Estimated by a model fitted to DFT

According to surrogate HSE06, zirconium on the indium site beside sodium replacing a gallium atom in InGaZnO4 in P2/m (an ordered alloy) (remark: shallow levels aren't counted) has a 0/-1 thermodynamic level (from VBM) of 0.75 eV.

According to ML-estimated r2SCAN, the Ag_C-V_C pair in charge state -1 in C (diamond-cubic) has a hopping barrier for long-range diffusion of 9.85 eV.

According to ML-predicted HSE06, the O_N-Si_N pair in wurtzite GaN has a binding energy in the neutral charge state of 2.26 eV.

According to ML-estimated HSE06, B at a site normally held by Sn with one Ni atom in an interstitial position as its nearest neighbour in tetragonal rutile SnO2 has a binding energy (positive if they attract) (B_Sn(0) + Ni_i(+2) → B_Sn–Ni_i(+2)) of 1.97 eV.

According to ML-predicted HSE06, Ga on Si's site next to Zr on Ge's site in zinc-blende SiGe (an ordered alloy) has a pair binding energy at total charge -1 of 0.03 eV.

According to ML-estimated HSE06, a complex of bromine on the oxygen site and carbon on the hafnium site in monoclinic HfO2 has an association energy for Br_O(+1) + C_Hf(0) → Br_O–C_Hf(+1) of 2.07 eV.

At the ML-estimated HSE06 level, a nearest-neighbor pair of substitutional silicon on the aluminum sublattice and substitutional sodium on the aluminum sublattice in theta-Al2O3 (remark: shallow levels aren't counted) shows a +1/0 level, VBM-referenced of 0.76 eV.

According to estimated HSE06, substitutional scandium on the aluminum sublattice beside rhenium on the aluminum site in wurtzite AlN in P63mc has a binding energy, neutral complex from neutral partners of 0.27 eV.

According to ML-HSE06, Zn on the Ga sublattice as a nearest neighbour of C occupying one P site in zinc-blende GaP has a binding energy associated with C_P(-1) + Zn_Ga(-1) + 2 h⁺ → C_P–Zn_Ga(0) of -0.17 eV.

At the ML-HSE06 level, As on the Ga sublattice adjacent to N substituting for O in β-Ga2O3 (remark: shallow levels aren't counted) shows a E(+3/+2) − E_VBM of 0.79 eV.

At the estimated HSE06 level, Ag on Hf's site next to Ti on Hf's site in HfZrO4 in Pc (an ordered alloy) shows an energy released by the reaction Ag_Hf(-3) + Ti_Hf(0) → Ag_Hf–Ti_Hf(-3) of 0.34 eV.

According to ML-estimated HSE06, the complex formed by substitutional As on the N site and vanadium in an interstitial position in zinc-blende BN (remark: shallow levels aren't counted) has a (+1/+2) level relative to the valence band maximum of 2.87 eV.

According to surrogate HSE06, Nb on Ti's site next to interstitial vanadium (V, which isn't a vacancy) in anatase TiO2 in I41/amd (remark: shallow levels aren't counted) has a (2+/+) double donor level above the valence band of 3.34 eV.

According to surrogate r2SCAN, interstitially diffusing Co, q = +1 in 4H-SiC has a migration barrier of 2.23 eV.

At the estimated HSE06 level, aluminum on the gallium site paired with beryllium at a gallium site in cubic GaAs shows an energy released by the reaction Al_Ga(0) + Be_Ga(-1) → Al_Ga–Be_Ga(-1) of -0.02 eV.

At the ML-HSE06 level, a single Ge atom replacing Si next to a single Sb atom replacing Si in β-Si3N4 in P63/m shows a complex binding energy with E_F at mid-gap of -0.04 eV.

According to ML-HSE06, a single Y atom replacing Sc next to the N_O substitutional defect in cubic Sc2O3 in Ia-3 (remark: shallow levels aren't counted) has a thermodynamic +1/0 level above the valence band of 1.94 eV.

At the estimated HSE06 level, a substitutional Bi atom adjacent to vanadium at an interstitial site in c-silicon (remark: shallow levels aren't counted) shows a double donor level (2+/+) above E_v of 0.57 eV.

According to ML-HSE06, a nearest-neighbor pair of a Se atom occupying an O site and an In atom occupying a Hf site in zircon-type HfSiO4 has a complex binding energy for total charge +1 of 1.28 eV.

According to ML-estimated HSE06, the N interstitial in the first coordination shell of Cl substituting for O in wurtzite BeO has a binding energy of the pair in charge state +3 of -1.18 eV.

According to ML-predicted r2SCAN, migration of interstitial gallium in In2O3 in Ia-3 (bixbyite, charge +1) has a migration energy of 1.08 eV.

According to ML-estimated HSE06, a complex of Li at an interstitial site and Ti on the Zr sublattice at nearest-neighbour separation in monoclinic ZrO2 has a complex binding energy with E_F at the conduction band's bottom of 0.61 eV.

At the ML-estimated HSE06 level, the As-on-Zr substitution in the first coordination shell of an empty Zr lattice site in ZrSiO4 in I41/amd shows a binding energy (positive if they attract) (As_Zr(-1) + v_Zr(-4) → As_Zr–v_Zr(-5)) of -0.66 eV.

At the surrogate HSE06 level, the Na_i-Ni_i pair in zinc-blende ZnSe (remark: shallow levels aren't counted) shows a location of ε(+2/+1) above the valence band edge of 0.6 eV.

At the ML-HSE06 level, the nearest-neighbour configuration of one Sb atom in place of a host Ge atom and one Ta atom in place of a host Ge atom in quartz-type GeO2 (remark: shallow levels aren't counted) shows a +1/0 level, VBM-referenced of 4.76 eV.

According to surrogate HSE06, a complex of a Br_O substitution and Cu on the Zn site in wurtzite ZnO has a binding energy (positive if they attract) (between neutral defects) of 0.74 eV.

At the surrogate HSE06 level, the Cd_Ce-Fe_i complex in fluorite CeO2 (remark: shallow levels aren't counted) shows a position of the +1/0 level above the VBM of 1.94 eV.

According to surrogate HSE06, Be on the Al sublattice directly beside the Li interstitial in zinc-blende AlAs has a binding energy for E_F pinned at the conduction band's bottom of 0.52 eV.

At the surrogate HSE06 level, a complex of substitutional cadmium on the silicon sublattice and substitutional copper on the silicon sublattice in alpha-quartz SiO2 in P3221 shows a complex binding energy with E_F at the conduction band's bottom of -2.68 eV.

At the ML-predicted HSE06 level, migration of interstitial Ta in ZnTe in F-43m (zinc-blende, charge 0) shows a rate-limiting migration barrier of 1.47 eV.

At the ML-predicted r2SCAN level, the Cr interstitial with charge +2 in zinc-blende InP shows a migration energy of 0.98 eV.

At the estimated HSE06 level, the B_Si-Lu_Si pair in sinoite (Si2N2O) shows a binding energy (positive if they attract) (B_Si(0) + Lu_Si(+1) → B_Si–Lu_Si(+1)) of 1.37 eV.